Y2CoAlGe4 (Amm2); ML-r2SCAN; optical reflectivity R at 633 nm: 52.4 %